ML estimates for materials that may not exist (not calculations)

## AgBa2Cl5 (space group C2/c)
ML-r2SCAN shifted to the HSE06 gap+SOC results
birefringence Δn at 589 nm: 0.0240

## BaYPd2 (space group P21/m)
ML-r²SCAN results
550 nm reflectance: 46.4 %

## Ba6ZnPd2Se3O18 (space group I4/mmm)
ML-r²SCAN results
volume: 14.0 Å³ per atom

## Ni4PdRu4 (space group I4/mmm)
ML-r²SCAN results
cohesive energy Ec: 5.11 eV/atom